Calculated results with some random noise added

| crystal | space group | case | functional | remark | result |
|---|---|---|---|---|---|
| 4H-silicon carbide | - | N incorporated on the C sublattice adjacent to a H interstitial | approximate HSE06 hybrid DFT | - | (2+/0) thermodynamic transition level above the valence band edge 1.16 eV |
| HfZrO4 | Pc | La on Hf's site next to Y on Hf's site, an ordered alloy | approximate HSE06 hybrid DFT | - | pairing energy for La_{Hf}′ + Y_{Hf}′ → (La_{Hf}-Y_{Hf})′′ (energy cost of separating the pair) -0.17 eV |
| α-alumina | - | Cl incorporated on the O sublattice adjacent to Zn incorporated on the Al sublattice | approximate HSE06 hybrid DFT | at or just beyond a band edge in HSE06 | (0/2-) thermodynamic transition level below the conduction band edge -0.28 eV |
| zinc-blende GaSb | F-43m | Ga on Sb's site next to Ga on Sb's site | approximate HSE06 hybrid DFT | Ga_Sb(-1) may not be converged | pairing energy for Ga_{Sb}′ + Ga_{Sb}′ → (Ga_{Sb}-Ga_{Sb})′′ (energy cost of separating the pair) 0.35 eV |
| Ge | Fd-3m | Sn migration by the vacancy mechanism, diamond-cubic, on Ge's site, paired with a vacancy of Ge, charge -1, unpaired electrons: 1 | approximate HSE06 hybrid DFT | At the lowest form or the saddle a carrier is only weakly bound, and spreads over much of the supercell; The program warned of excitonic_instability at the lowest form or on the highest hop, so an electronic state may not be the lowest | 3D migration barrier 0.73 eV |
| rhombohedral lithium tantalate | - | Asᵢ migration, q = +5 | approximate r2SCAN meta-GGA | The lowest form's or the saddle's largest moves, in the smaller cell and then in HSE06, add up to over 0.8 Å, so HSE06's value is less sure | 3D migration barrier 3.18 eV |
| anatase titanium dioxide | - | Snᵢ migration, q = +4 | approximate r2SCAN meta-GGA | In r2SCAN a form with the displaced host atom further from the guest, or the host further rearranged, lies up to 0.2 eV below the lowest compact form | 3D migration barrier 1.45 eV |
| monoclinic hafnium oxide | P2₁/c, monoclinic | N incorporated on the O sublattice adjacent to Ti incorporated on the Hf sublattice | approximate HSE06 hybrid DFT | - | pairing energy for N_{O}′ + Ti_{Hf}′′ → (N_{O}-Ti_{Hf})′′′ (energy cost of separating the pair) -0.82 eV |
| wurtzite gallium nitride | P6₃mc, hexagonal | Ca incorporated on the Ga sublattice adjacent to P incorporated on the N sublattice | approximate HSE06 hybrid DFT | Ca_Ga–P_N can rearrange into a lower defect | pairing energy for Ca_{Ga}× + P_{N}× → (Ca_{Ga}-P_{N})× (energy cost of separating the pair) 0.2 eV |
| hexagonal boron nitride | - | B-on-N antisite defect | approximate HSE06 hybrid DFT | B_N(+1) may not be converged | (1+/0) thermodynamic transition level above the valence band edge 0.47 eV |
| zinc-blende cadmium telluride | F-43m, cubic | In incorporated on the Cd sublattice adjacent to Na incorporated on the Cd sublattice | approximate HSE06 hybrid DFT | - | pairing energy for Fermi level at the conduction band minimum (energy cost of separating the pair) 0.6 eV |
| orthorhombic yttrium fluoride | - | Beᵢ migration, q = +2 | approximate r2SCAN meta-GGA | - | migration energy along [0 1 0] 1.02 eV |
| hexagonal lanthanum oxide | P-3m1, trigonal | Hf incorporated on the La sublattice adjacent to a H interstitial | approximate HSE06 hybrid DFT | a level of Hf_La–H_i(-1) may be missing; a level of Hf_La(0) may be missing | pairing energy for Hf_{La}× + Hᵢ′ → (Hf_{La}-Hᵢ)′ (energy cost of separating the pair) 0.28 eV |
| monoclinic zirconia | - | Inᵢ migration, q = +3 | approximate r2SCAN meta-GGA | - | Em in the (-1 0 2) plane 2.38 eV |
| monoclinic InGaZnO₄ (IGZO) | P2/m, monoclinic | Zn-on-Ga antisite defect adjacent to a H interstitial, compositionally ordered alloy | approximate HSE06 hybrid DFT | - | pairing energy for Zn_{Ga}′ + Hᵢ• → (Zn_{Ga}-Hᵢ)× (energy cost of separating the pair) 0.65 eV |
| fluorite-type calcium fluoride | - | Arᵢ migration, q = 0 | approximate HSE06 hybrid DFT | - | 3D migration barrier 1.21 eV |
| cubic gallium arsenide | - | N incorporated on the As sublattice adjacent to O incorporated on the As sublattice | approximate HSE06 hybrid DFT | - | pairing energy for N_{As}× + O_{As}• → (N_{As}-O_{As})• (energy cost of separating the pair) 0.03 eV |
| bcc niobium | - | Fᵢ migration | approximate r2SCAN meta-GGA | - | 3D migration barrier 0.38 eV |
| wurtzite beryllium oxide | - | Sᵢ migration, q = -2 | approximate r2SCAN meta-GGA | - | 3D migration barrier 3.65 eV |
| wurtzite zinc oxide | P6₃mc, hexagonal | Mg incorporated on the Zn sublattice adjacent to N incorporated on the O sublattice | approximate HSE06 hybrid DFT | - | pairing energy for neutral pair from neutral constituents (energy cost of separating the pair) -0.25 eV |
| α-quartz silica | P3₂21, trigonal | Hf incorporated on the Si sublattice adjacent to Hf incorporated on the Si sublattice | approximate HSE06 hybrid DFT | - | pairing energy for Hf_{Si}′ + Hf_{Si}× → (Hf_{Si}-Hf_{Si})′ (energy cost of separating the pair) 0.42 eV |
| YOF | R-3m | Ti migration by the interstitial mechanism, rhombohedral, charge +4 | approximate r2SCAN meta-GGA | r2SCAN's barrier changed by +0.55 eV from the smaller supercell to the larger, so it may not be converged in the cell's size; In r2SCAN a form with the displaced host atom further from the guest, or the host further rearranged, lies up to 0.8 eV below the lowest compact form; In r2SCAN the search met a form with two or more host atoms on other elements' sites, 3.5 eV under the path's top; The r2SCAN search in 96 sites also met a path whose top is at only about 2.0 eV | Em in the (0 0 1) plane 2.34 eV |
| rhombohedral lanthanum aluminate | - | Ca incorporated on the La sublattice adjacent to Ca incorporated on the La sublattice | approximate HSE06 hybrid DFT | - | pairing energy for Ca_{La}× + Ca_{La}× → (Ca_{La}-Ca_{La})× (energy cost of separating the pair) 0.06 eV |
| cubic gallium phosphide | - | Mg incorporated on the Ga sublattice adjacent to a H interstitial | approximate HSE06 hybrid DFT | - | pairing energy for Fermi level at the valence band maximum (energy cost of separating the pair) 1.01 eV |
| bixbyite indium oxide | Ia-3, cubic | Mg incorporated on the In sublattice adjacent to an In vacancy | approximate HSE06 hybrid DFT | Mg_In–v_In(+2) can rearrange into a lower defect; the host may rearrange around Mg_In–v_In(+2); v_In(+2) can rearrange into a lower defect; the host may rearrange around v_In(+2) | pairing energy for Mg_{In}× + V_{In}•• → (Mg_{In}-V_{In})•• (energy cost of separating the pair) 1.25 eV |
| ordered zinc-blende InGaAs₂ | - | Moᵢ migration, q = +2, unpaired electrons: 2 | approximate HSE06 hybrid DFT | The search reached its limit of time before it had tried every likely hop, so a lower path is likelier than usual; If the spin changes on the way, to 4 unpaired electrons, the barrier in r2SCAN could be as low as 0.62 eV; If the spin changes on the way, to 4 unpaired electrons, the barrier in HSE06 could be as low as 0.62 eV | Em in the (0 0 1) plane 1.42 eV |
| zinc-blende ZnSe | - | Zrᵢ migration, q = +1, unpaired electrons: 3 | approximate HSE06 hybrid DFT | The search reached its limit of time before it had tried every likely hop, so a lower path is likelier than usual; If the spin changes on the way, to 1 unpaired electrons, the barrier in r2SCAN could be as low as 0.78 eV | 3D migration barrier 1.63 eV |
| HfSiO4 | I41/amd | Mn migration by the interstitial mechanism, zircon-type, charge 0, unpaired electrons: 3 | approximate r2SCAN meta-GGA | - | migration energy along [0 0 1] 0.03 eV |
| cubic boron arsenide | F-43m, cubic | As-on-B antisite defect adjacent to a B vacancy | approximate HSE06 hybrid DFT | - | (1+/0) thermodynamic transition level above the valence band edge 0.34 eV |
| zinc-blende SiGe | - | B incorporated on the Si sublattice adjacent to P incorporated on the Ge sublattice, compositionally ordered alloy | approximate HSE06 hybrid DFT | B_Si–P_Ge(0) can rearrange into a lower defect; B_Si(-1) can rearrange into a lower defect | pairing energy for Fermi level at the conduction band minimum (energy cost of separating the pair) 0.05 eV |
| 2H-WSe2 | P63/mmc | Mo on W's site next to N on Se's site | approximate HSE06 hybrid DFT | - | pairing energy for Mo_{W}× + N_{Se}′ → (Mo_{W}-N_{Se})′ (energy cost of separating the pair) -0.17 eV |
| rutile SnO2 | P42/mnm | F on O's site next to F on O's site | approximate HSE06 hybrid DFT | - | pairing energy for neutral pair from neutral constituents (energy cost of separating the pair) 0.22 eV |